# Properties predicted by machine learning for materials that may not exist (not simulated directly)

ML-HSE06 run on MnSiSn4 in P2_1/c, no. 14 finished: predicted Eg = 0.00 eV
ML-r2SCAN with HSE06's shift run on Al33.1Hf10.5O28.2N28.2 glass (remark: a learned potential made the glass; this method failed a lab check) finished: predicted Tauc bandgap Eg = 4.00 eV